Estimates, from a fitted model

Columns: ML-estimated formation enthalpy [eV/atom]; ML-estimated characteristic Debye temperature [kelvin]
HgCoO2 | -0.95 259
BrFeO4 (#60) | -0.53 309
TeH4 | 0.22 143
TaMgGe | -0.30 323
Ni3FeB2 | -0.29 520
Li2NiSn5 | -0.31 240
SnTe2 | -0.21 153
K3NaIrO4 | -1.47 268
Al2Te4Ni | -0.50 189
Mg2Ta2O7 | -3.09 477
Li2ZrSe3 | -1.51 259
Tl4Ti5O12 | -2.54 285
V2F | -1.34 441
RbTaSiO5 (#14) | -2.98 409
GdCa0.25Co0.75O2.968 | -2.79 462
Ga12H13 | 0.00 279
Cs2NaSnCl6 (#225) | -1.86 176
ZnFe3C | -0.03 450
ZnH6SO7 | -1.32 390
LiTmO2 | -3.28 430
Na2Cr2Sb2SeS6 | -0.78 249
BaH4Se2I2 | -0.76 130
Al2Pd | -0.65 356
GeSb | -0.02 218
Al4Rb | -0.08 331
BiS0.83Se0.17I | -0.39 134
SrRu2Se2O11 | -1.33 343
La0.6Gd0.4 | -0.06 150
RhBr3 (C2/m) | -0.59 161
Gd0.85Tb0.15H2 | -0.71 353
Au0.054Cu1.746S | -0.26 257
SrH2O2 | -2.01 337